cryolite-type Na₃GaF₆ (010) surface, from the bulk band edges
functional: ML-r²SCAN
ionization energy: 9.42 eV

C7H14Br2O3 in Pmn21, (100) surface, from the bulk band edges
functional: ML-HSE06
ionization energy: 6.68 eV

Sr₂InV₃O₁₁ (strontium indium vanadium oxide) in P1̄, no. 2, (100) surface plane, from the bulk band edges
functional: ML-HSE06
ionization energy: 8.33 eV

Y₂Cu₂O₅ (yttrium copper oxide) in Pnma, no. 62, (010) surface plane, from the bulk band edges
functional: ML-HSE06
ionization energy: 5.26 eV